Approximate values: calculated results with some random noise added.

[approximate r2SCAN+rVV10 with HSE06 band edges] The conduction offset (film less substrate) for hexagonal MoSe2(0001) on a cubic CdSe(111)A substrate is about 1.00 eV.
Estimated energy relative to the main interface site (in place of Ge, in the interior of Ge) for carbon occupying the germanium site at the interface of GaAs grown on (001)-oriented germanium (1.55·10¹⁴ at./cm²) (approximate DFT-HSE06): about 0.32 eV.
For Li in Ti at 550 K, the approximate DFT-r2SCAN free energy of segregation to grain boundaries is -0.30 eV.
Approximate r2SCAN (Ansatz, on a learned potential's structure, coarse mesh) predicts the segregation energy per defect for W Σ5(100) twist GB + N_i (site 2) to be about -3.2 eV.
The approximate PBE0 data give the transition level above valence band (0/-1) for As on N's site in wurtzite AlN (P63mc) (remark: As_N can rearrange into a lower defect; at or just beyond a band edge in HSE06) as 6.03 eV.
Using approximate DFT-r2SCAN, we find that the solute-vacancy binding energy (positive if they attract) for diffusion of the In_W-V_W complex in bcc W (No. 229) is about 0.73 eV.
Approximate DFT-HSE06 | a substitutional B dopant next to a substitutional N dopant (B_C–N_C) in cubic diamond (C) | transition level below conduction band (0/-1) | about 0.44 eV
Our approximate DFT-HSE06 estimate of the transition level above valence band (+2/+1) for a Mg-on-Cu substitution next to a Zn-on-Cu substitution (Mg_Cu–Zn_Cu) in cuprite Cu2O (remark: the host may rearrange around Mg_Cu–Zn_Cu(+1)) is about 0.40 eV.
For migration of the Zn interstitial in zinc-blende BN (No. 216, q=+2), the approximate DFT-HSE06 migration barrier (in all three dimensions) is 1.24 eV.
With approximate DFT-r2SCAN, the segregation energy (from the interior of InP) for tellurium sitting on arsenic or phosphorus sites where the In0.5Al0.5As layer meets the underlying InP(001) (0.72·10¹⁴ at./cm²) is -0.01 eV.
In this work, the shift of the electron barrier for S for Ge in the film (site 6, with 7 Ti and 2 Si as neighbours) at a contact of amorphous Ti0.62(Si,Ge)0.38 on Si0.5Ge0.5, sample 4 at the approximate HSE06 (VASP, unrelaxed, k points: 2) level is -0.1 eV.
Going by approximate DFT-r2SCAN, the energy relative to the main interface site (in place of Si, in the interior of Si) for a substitutional B impurity (Ge or Si site) at the Si0.75Ge0.25-on-Si(110) interface (1.19·10¹⁴ at./cm²) (remark: the alloy is an ordered stand-in) should be about 0.14 eV.
Result for a F-on-S substitution next to a P-on-S substitution (F_S–P_S) in 2H-MoS2 (No. 194), approximate DFT-r2SCAN level, lowest energy found relative to the nearest pair (charge 0, 4.44 Å apart): -0.1 eV.
The value we adopt for the approximate r2SCAN+rVV10 work of separation of the orthorhombic ScAlN2(100) [wurtzite (11-20)]/trigonal MgBe2N2(0001) interface is 1.90 J/m².
Evaluating the transition level above valence band (+1/0) for a F-on-O substitution next to an O monovacancy (F_O–V_O) in cubic MgO (magnesium oxide) (No. 225) (remark: at or just beyond a band edge in HSE06) with approximate PBE0 gives 6.7 eV.
In approximate DFT-r2SCAN, the lowest energy found relative to the nearest pair (charge -2, 4.91 Å apart) associated with a Te-on-As substitution next to an In monovacancy (Te_As–V_In) in CuAu-I ordered In0.5Ga0.5As (No. 115, ordered alloy) is about 0.4 eV.
Property: electron barrier from the first layer into the second; system: the junction between LaSc0.25Ga0.75O3 and Sr0.5Ba0.5TiO3 (substrate: SrTiO3(001)) (remark: this method failed a lab check: barrier for electrons); approximate dielectric-dependent hybrid with spin–orbit coupling value: about -2.8 eV.
